crystal  space group  functional  mh* [m_0]
Sn36H34N2  P-1  ML-r2SCAN+rVV10  0.67
MgIn2SiN4  I-4  ML-DFT-r2SCAN  1.40
YZrAsS5  P-1  ML-r2SCAN+rVV10  1.36
Al3Ga3As2P4  P-4m2  ML-r2SCAN+rVV10  0.49
barium zinc tungstate  I4/m  ML-DFT-r2SCAN  1.75
CaPb2PtO5  P4/mbm  ML-DFT-r2SCAN  1.38
SrZrGe2O7  C2  ML-DFT-r2SCAN  3.19
Sn2Sb2Se4S  Pc  ML-r2SCAN+rVV10  0.37